README: all listed values are machine-learned estimates of what the stated method would give and should not be cited as calculations or measurements. Some random noise has been added.

For In(101) on Ta-ended tungsten carbide-type TaN(0001) with Cl impurities at 7.5e14 cm⁻² between them (remark: not checked against measurements), ML-estimated r2SCAN gives the relaxed work of separation as about 0.0 J/m².
Checked the ML-estimated r2SCAN relaxed film-substrate work of separation for the Au(001)-on-rutile-type IrO2(100) interface carrying 9.4 atoms of Al per square nanometre (remark: not checked against measurements) and got about 2.02 J/m2.
For the Pt(001)/Li2O(110) (antifluorite structure) interface after the addition of O impurities at 1.2e15 cm⁻² (remark: this method failed a lab check: a work of adhesion's change between two substrates), the film-substrate work of separation (including relaxation, with the impurity remaining on the surface where it is more stable) at the ML-estimated r2SCAN+rVV10 level of theory is about 1.7 J/m².
In this work, the relaxed separation work (lower of the values for leaving the impurity on the film or on the substrate) for the Al3Sc(111)/4H-type SiC(11-20) stack with 5.6 N atoms per square nanometre between the layers (remark: this method failed its lab check) at the ML-estimated r2SCAN+rVV10 level is about 3.2 J/m².
[ML-estimated r2SCAN] The work of separation (relaxed, with the impurity staying on whichever surface gives the lower energy) for a layer of Ni(111) on a substrate of Y2O3(110) (bixbyite structure) with Cl at an areal density of 5.1 nm^-2 sandwiched between them (remark: not checked against measurements) is 0.4 J/m².
Turning to Ti-ended 211 MAX-type Ti2AlC(0001) coated with Ca(111), with a sheet density of 9.3e14 B atoms per cm² at the boundary (remark: this method has passed no lab check, and failed one on pairs that react), the ML-estimated r2SCAN+rVV10 film-substrate work of separation (including relaxation, with the impurity remaining on the surface where it is more stable) amounts to about 2.9 J/m2.
For K(110) deposited over a sheet density of 4.2e14 H atoms per cm² on rock salt-type TiC(110) (remark: this method has passed no lab check, and failed one on pairs that react), the work of separation expected from ML-estimated r2SCAN+rVV10 is about 0.9 J/m2.
Result for Ga2O3(11-20) (corundum structure) covered first with an amount of Ti equivalent to 0.91 ML and then with Ir(001) (remark: this method failed a lab check: a work of adhesion's change between two substrates), ML-estimated r2SCAN+rVV10 level, interfacial work of separation: 4.4 J/m2.
For paratellurite-type TeO2(101) covered first with 1.0e15 atoms/cm² of Mg and then with V(110) (remark: this method failed a lab check: a work of adhesion's change between two substrates), the ML-estimated r2SCAN+rVV10 relaxed work of separation (cost per unit area of detaching the film, with the impurity on the more favourable face) is 2.4 J/m2.
